Machine-learning estimates, not calculations

With estimated r2SCAN, we obtain for Fe on interstitial sites in charge state +3 in Cu2O (cuprite) a migration barrier of 0.54 eV.
With estimated HSE06, we obtain for As on O moving with a neighbouring V_O [+3] in MgO (rock-salt) a migration barrier of 2.62 eV.
With ML-predicted r2SCAN, we obtain for interstitial H atoms carrying total charge -1 in ZnO (P63mc) (wurtzite) a migration enthalpy of 1.04 eV.
Calculations on interstitial Cu diffusion in HfO2 (P21/c) (monoclinic, charge 0) with ML-predicted r2SCAN yield a migration energy of 1.99 eV.
Calculations on migration of interstitial tellurium in BeO (P63mc) (wurtzite, charge +6) with ML-predicted r2SCAN yield a diffusion barrier of 4.25 eV.
Calculations on F_Te with a neighbouring V_Te in the +1 charge state in zinc-blende CdTe with ML-estimated HSE06 yield a migration energy of 1.62 eV.
Calculations on mobile interstitial P [-1] in ZnSe (F-43m) (zinc-blende) with estimated r2SCAN yield a rate-limiting migration barrier of 0.84 eV.
With ML-estimated r2SCAN, we obtain for the interstitial Ru atom in charge state +2 in zinc-blende ZnS a migration barrier of 1.26 eV.